crystal  space group  case  method  remark  result
CdPo  #216  (211) slab  ML-r²SCAN+rVV10  -  surface energy σ 0.39 J m-2
Ni3Sn4 on O-terminated diamond(110)  -  -  ML-r2SCAN  -  interface energy per unit area 0.99 J m-2
CsTlZnBr4  #47  -  ML-r²SCAN+rVV10  -  electron band mass 0.70 m0
Al host with N solute at T = 550 K  -  -  ML-r2SCAN  -  free energy of solute segregation to grain boundaries -0.36 eV
Os (0001) in contact with V-terminated SrVO3 (001) (cubic perovskite type)  -  -  ML-r²SCAN+rVV10  this method failed a lab check  interfacial cleavage energy 2.25 J m-2
Sb  #166  dilute Bi dopant  ML-r²SCAN+rVV10  -  solution energy relative to the elemental solute 0.19 eV
film of Hf3Be on HfO2  -  -  ML-r2SCAN  a learned potential made the glass; this method failed a lab check  effective gate work function φ_m,eff 3.50 eV
Ag2In2TeSe3  #5  vacant selenium site (VSe)  ML-DD-RSH-CAM  further charges may be stable  (0/1-) defect level above the top of the valence band 1.23 eV
GaSb0.6875As0.3125/In0.9375Al0.0625As0.875P0.125 heterojunction on a (001) InP substrate  -  -  ML-HSE06 + SOC  this method failed a lab check  CBO (In0.9375Al0.0625As0.875P0.125 − GaAs0.3125Sb0.6875) -0.60 eV
Ba2ZnGa4PdRu5Rh  #123  -  ML-r2SCAN  -  ħω_p 3.31 eV
amorphous W–Si (24 at.% W and 76 at.% Si, 2.289 g/cm3)  -  -  ML-r²SCAN+rVV10  a learned potential made the glass  elastic modulus 143 GPa
amorphous TeSiTiOx (Te:Si:Ti = 66:27:7)  -  -  ML-r2SCAN  a learned potential made the glass  static k value 15.3
Sr4YAlAs2N4  #156  -  ML-r2SCAN  -  shear modulus 40.9 GPa
In3MoF6  #148  (10-11) slab, from the bulk band edges  ML-HSE06  -  ionization energy 4.82 eV
SrFe2P4  #139  (112) slab  ML-r2SCAN  -  electron work function 4.01 eV
Ca2ZrGeO6  Fm-3m  (311) surface  ML-r2SCAN  -  ionization energy 5.57 eV
Ag5AuF4  #8  -  ML-r2SCAN  -  m_h* 1.54 m0
amorphous Si67Lu33 oxide  -  -  ML-r²SCAN+rVV10  a learned potential made the glass  mass density ρ_m 4.45 g/cm^3
K7LiCd8As8Br48  #1  -  ML-r²SCAN and r²SCAN+rVV10  -  ε_s 9.6
Bi2Te3 (0001) on top of CoAl2O4 (111)  -  -  ML-r²SCAN+rVV10 with HSE06 band edges  -  VBO (Bi2Te3 − CoAl2O4) 1.02 eV
Y (0001) in contact with La2O3 (0001) (A-type sesquioxide type)  -  -  ML-r²SCAN+rVV10 with HSE06 band edges  -  Schottky barrier height for electrons 0.83 eV
Li3NiS8  #148  -  ML-r2SCAN  -  formation energy per atom -0.62 eV/atom
film of largely disordered Pb on HfSiO4  -  -  ML-r2SCAN  a learned potential made the glass  ideal work of separation with unrelaxed surfaces 0.23 J m-2
Sr2YTaO6  #225  -  ML-r2SCAN  -  r2SCAN-calculated ε_inf 4.01